Surrogate-model predictions

A gallium substitutional on phosphorus next to a zirconium substitutional on indium in zinc-blende indium phosphide was studied in ML-estimated hybrid DFT (HSE06) (remark: shallow levels aren't counted), where its trap level Et − Ev (2+/1+) equals 0.17 eV.
Within estimated hybrid DFT (HSE06), a tantalum substitutional on tin next to a titanium substitutional on tin in tetragonal rutile tin dioxide (remark: shallow levels aren't counted) is found to have a trap level Et − Ev (2+/1+) of 0.08 eV.
Within ML-estimated hybrid DFT (HSE06), As on O's site next to Zn on Ga's site in β-Ga2O3 [C2/m] (remark: shallow levels aren't counted) is found to have a trap depth Ec − Et (4+/2+) of 2.61 eV.
Within ML-hybrid DFT (HSE06), a tellurium substitutional on oxygen next to a cobalt interstitial in corundum (alumina) is found to have a binding energy Eb for Te_O²⁺ + Coᵢ³⁺ → (Te_O-Coᵢ)⁵⁺ (isolated defects minus complex) of -1.19 eV.
A substitutional zinc atom next to a substitutional zinc atom in diamond-cubic germanium [Fd-3m, cubic] was studied in ML-hybrid DFT (HSE06) (remark: shallow levels aren't counted), where its trap depth Ec − Et (1-/2-) equals 0.6 eV.
A rhenium substitutional on silicon next to the nitrogen self-interstitial in β-silicon nitride was studied in estimated hybrid DFT (HSE06) (remark: shallow levels aren't counted), where its trap level Et − Ev (0/1-) equals 3.06 eV.
Ge on W's site next to interstitial C in 2H-WSe2 [P63/mmc] was studied in ML-hybrid DFT (HSE06), where its binding energy Eb for Ge_W¹⁻ + Cᵢ¹⁺ → (Ge_W-Cᵢ)⁰ (isolated defects minus complex) equals 2.13 eV.
Within ML-hybrid DFT (HSE06), Au on Si's site next to interstitial O in 4H-SiC [P63mc] is found to have a binding energy Eb for Au_Si²⁻ + Oᵢ⁰ → (Au_Si-Oᵢ)²⁻ (isolated defects minus complex) of 0.72 eV.
A nickel substitutional on silicon next to a chromium interstitial in ZrSiO₄ (zirconium silicate) [I4₁/amd, tetragonal] was studied in estimated hybrid DFT (HSE06) (remark: shallow levels aren't counted), where its trap level Et − Ev (0/1-) equals 4.16 eV.
Within ML-predicted hybrid DFT (HSE06), a copper substitutional on gallium next to a lithium substitutional on gallium in α-gallium nitride (remark: shallow levels aren't counted) is found to have a trap level Et − Ev (3-/4-) of 3.01 eV.
Within surrogate hybrid DFT (HSE06), a carbon substitutional on boron next to a silicon substitutional on boron in zinc-blende boron nitride is found to have a binding energy Eb for C_B¹⁻ + Si_B¹⁻ → (C_B-Si_B)²⁻ (isolated defects minus complex) of 1.31 eV.
Within ML-predicted hybrid DFT (HSE06), Al on Hf's site next to Hf on Zr's site in HfZrO4 [Pc] (an ordered alloy) is found to have a binding energy Eb for Al_Hf¹⁻ + Hf_Zr²⁻ → (Al_Hf-Hf_Zr)³⁻ (isolated defects minus complex) of 0.03 eV.